# Learned estimates of DFT results for possibly hypothetical materials (not calculations)

[ML-r²SCAN+rVV10 with HSE06 band edges] Fm-3m Ag(111) on Fd-3m MgAl2O4(110) (remark: this method failed a lab check): electron barrier = 3.39 eV
[ML-r²SCAN+rVV10 with HSE06 band edges] HfB12(111) [Fm-3m]/InSe(0001) [P63/mmc] contact (remark: this method failed a lab check): electron barrier = 0.37 eV
[ML-r²SCAN+rVV10 with HSE06 band edges] CuAl2(101) [I4/mcm]/RbAlF4(001) [P4/mbm] contact (remark: this method failed a lab check): electron barrier = 5.49 eV
[ML-r²SCAN+rVV10 with HSE06 band edges] NbAs2(10-1) [C2/m]/HfZrO4(110) [P-1] [baddeleyite (110)] contact (remark: this method failed a lab check): electron barrier = 2.30 eV